Machine-learning estimates for possibly hypothetical materials (not first-principles results):

We ran ML-HSE06 on Au₂PdSn intermetallic (#194) and found that its predicted bandgap energy is 0.00 eV. When the lithium arsenide Li₃As (#194) is calculated with ML-GW (G₀W₀@r2SCAN), the predicted bandgap energy is 1.80 eV. When CdCu₃Br₄F₄ (#99) is calculated with ML-HSE06, the predicted bandgap energy is 2.51 eV. We ran ML-HSE06 on Se3H14N2O11S2W (P-1) and found that its predicted bandgap energy is 4.06 eV. We ran ML-HSE06 on the magnesium zinc cadmium selenide MgZn₈CdSe₁₀ (#2) and found that its predicted bandgap energy is 2.33 eV. When InHf3N5 (P-1) is calculated with ML-HSE06, the predicted bandgap energy is 2.26 eV. When the calcium tin bromide Ca₅SnBr₁₂ (#12) is calculated with ML-HSE06, the predicted bandgap energy is 4.20 eV. When CdAl₄As₄Se (#8) is calculated with ML-HSE06, the predicted bandgap energy is 2.34 eV. We ran ML-HSE06 on the lithium gold fluoride LiAuF₄ (#15) and found that its predicted bandgap energy is 4.42 eV. When the gadolinium lanthanum oxide GdLaO₃ (#40) is calculated with ML-HSE06, the predicted bandgap energy is 4.89 eV. We ran ML-HSE06 on Sr₂Mg₂AlTlGa₂Te₁₀ (#36) and found that its predicted bandgap energy is 1.07 eV. When the magnesium yttrium oxide MgY₂O₄ (#62) is calculated with ML-DD-r2SCANH, the predicted bandgap energy is 6.73 eV. We ran ML-HSE06 on Fr₇CsPb₁₅I₃₆Br₂ (#156) and found that its predicted bandgap energy is 2.60 eV. When the dysprosium neptunium oxide Dy₆NpO₁₂ (#148) is calculated with ML-HSE06 (remark: 4f levels left out), the predicted bandgap energy is 3.90 eV. When the strontium lanthanum scandium nitride Sr₃LaScN₄ (#14) is calculated with an ML model of an optimally tuned hybrid, the predicted bandgap energy is 2.23 eV. We ran ML-HSE06 on La₈GeTe₄S₃ (#166) and found that its predicted bandgap energy is 0.00 eV. When La₃SbSe₂ (#71) is calculated with ML-HSE06, the predicted bandgap energy is 0.00 eV. We ran ML-HSE06 on Zn2NiTa2O8 (C2/c) and found that its predicted bandgap energy is 4.76 eV. We ran ML-G0W0 with spin-orbit coupling on the rubidium cerium bismuth selenide Rb₂CeBiSe₄ (#10) and found that its predicted bandgap energy is 1.64 eV. When Ga2Sn2F7 (C2/c) is calculated with ML-HSE06, the predicted bandgap energy is 3.31 eV. We ran ML-HSE06 on the calcium palladium germanide CaPdGe₂ (#129) and found that its predicted bandgap energy is 0.00 eV. We ran ML-HSE06 on the cesium potassium niobium sulfide Cs₂KNbS₄ (#121) and found that its predicted bandgap energy is 3.28 eV. We ran ML-HSE06 on Ge₄(CO₃)Br₆·H₂O (#11) and found that its predicted bandgap energy is 3.78 eV. When the platinum tin oxide PtSnO₄ (#13) is calculated with ML-HSE06, the predicted bandgap energy is 2.44 eV. When the neodymium platinum oxide Nd₄PtO₇ (#2) is calculated with ML-HSE06 (remark: 4f levels left out), the predicted bandgap energy is 2.89 eV. We ran ML-HSE06 on C₄H₆N₂O₄S (#2) and found that its predicted bandgap energy is 4.36 eV. When the potassium barium indium phosphide KBaInP₂ (#12) is calculated with ML-HSE06, the predicted bandgap energy is 1.48 eV. When Na₂HfTeO₆ (#14) is calculated with ML-HSE06, the predicted bandgap energy is 4.90 eV. When the sodium neptunium telluride Na₂NpTe₃ (#12) is calculated with ML-HSE06, the predicted bandgap energy is 1.48 eV. We ran ML-DD-RSH-CAM with spin-orbit coupling on Mg₂Sn₂N₃P (#5) and found that its predicted bandgap energy is 2.18 eV. When Ge₄Se₃Te (#186) is calculated with ML-G0W0 with spin-orbit coupling, the predicted bandgap energy is 0.67 eV. We ran ML-HSE06 on Ca₂Sc₂Si₂O (#139) and found that its predicted bandgap energy is 0.00 eV.